Machine-learning estimates, not calculations

crystal & symmetry & system & theory & migration barrier [eV] \\
\hline
zinc blende BN & - & vacancy-assisted diffusion of substitutional calcium on boron sites, -4 charge state & ML-estimated DFT (r2SCAN) & 3.5 \\
rutile TiO2 & - & vacancy-assisted diffusion of substitutional silicon on oxygen sites, neutral & ML-DFT (r2SCAN) & 1.8 \\
ZnTe & - & vacancy-assisted diffusion of substitutional tungsten on zinc sites, neutral & surrogate DFT (r2SCAN) & 1.72 \\
3C-SiC & - & vacancy-assisted diffusion of substitutional indium on silicon sites, -1 charge state & estimated DFT (r2SCAN) & 4.72 \\
AlN & P63mc & Pt migration by the interstitial mechanism, wurtzite, charge +2 & estimated DFT (r2SCAN) & 1.62 \\
bixbyite Y2O3 & - & migration of the sulfur interstitial, -2 charge state & ML-predicted hybrid DFT (HSE06) & 1.72 \\
ZnSe & - & vacancy-assisted diffusion of substitutional niobium on zinc sites, -2 charge state & estimated hybrid DFT (HSE06) & 1.71 \\
fluorite-type CaF2 & - & vacancy-assisted diffusion of substitutional germanium on calcium sites, neutral & ML-estimated hybrid DFT (HSE06) & 2.07 \\
Si & - & vacancy-assisted diffusion of substitutional titanium on silicon sites, +2 charge state & ML-DFT (r2SCAN) & 1.87 \\
α-quartz SiO2 & - & migration of the nitrogen interstitial, neutral & estimated DFT (r2SCAN) & 1.28 \\
GaAs & - & vacancy-assisted diffusion of substitutional strontium on gallium sites, -4 charge state & ML-estimated DFT (r2SCAN) & 2.38 \\
corundum Al2O3 & - & migration of the strontium interstitial, +2 charge state & estimated hybrid DFT (HSE06) & 2.97 \\
GaSb & - & migration of the boron interstitial, -1 charge state & ML-DFT (r2SCAN) & 0.7 \\
diamond-cubic C & - & migration of the boron interstitial, -2 charge state & surrogate DFT (r2SCAN) & 2.67 \\
hexagonal La2O3 & - & vacancy-assisted diffusion of substitutional copper on lanthanum sites, -4 charge state & ML-estimated hybrid DFT (HSE06) & 1.62 \\
NiSi2 & Fm-3m & Cl migration by the vacancy mechanism, fluorite-type, on Ni's site, paired with a vacancy of Ni & ML-estimated DFT (r2SCAN) & 2.95 \\
GaN & P63mc & Ag migration by the interstitial mechanism, wurtzite, charge +2 & ML-predicted hybrid DFT (HSE06) & 0.86 \\
rutile GeO2 & - & vacancy-assisted diffusion of substitutional sulfur on oxygen sites, neutral & estimated hybrid DFT (HSE06) & 3.87 \\
MgO & - & migration of the platinum interstitial, +2 charge state & surrogate hybrid DFT (HSE06) & 1.26 \\
ZnO & - & migration of the boron interstitial, -1 charge state & ML-estimated hybrid DFT (HSE06) & 1.38 \\
β-Ga2O3 & - & migration of the nickel interstitial, neutral & estimated DFT (r2SCAN) & 0.37 \\
orthorhombic Si2N2O & - & migration of the bismuth interstitial, +1 charge state & ML-estimated DFT (r2SCAN) & 0.98 \\
bulk 2H-WS2 & - & migration of the iodine interstitial, -1 charge state & ML-estimated hybrid DFT (HSE06) & 1.14 \\
monoclinic ZrO2 & - & vacancy-assisted diffusion of substitutional selenium on oxygen sites, neutral & ML-estimated DFT (r2SCAN) & 2.82 \\
SnO2 & P42/mnm & Co migration by the interstitial mechanism, rutile, charge 0 & ML-estimated hybrid DFT (HSE06) & 0.32 \\
wurtzite BeO & - & migration of the hafnium interstitial, neutral & ML-DFT (r2SCAN) & 1.72 \\
zircon-type ZrSiO4 & - & migration of the nitrogen interstitial, -1 charge state & ML-hybrid DFT (HSE06) & 1.37 \\
C54 TiSi2 & - & vacancy-assisted diffusion of substitutional carbon on silicon sites & ML-estimated DFT (r2SCAN) & 1.04 \\
ZrN & Fm-3m & Pd migration by the vacancy mechanism, rock-salt, on Zr's site, paired with a vacancy of Zr & ML-estimated DFT (r2SCAN) & 3.22 \\
ZnS & F-43m & Zr migration by the interstitial mechanism, zinc-blende, charge +2 & surrogate hybrid DFT (HSE06) & 1.39 \\
InP & - & migration of the tungsten interstitial, +2 charge state & surrogate DFT (r2SCAN) & 1.17 \\
zinc blende BAs & - & vacancy-assisted diffusion of substitutional titanium on boron sites, -2 charge state & surrogate DFT (r2SCAN) & 3.63 \\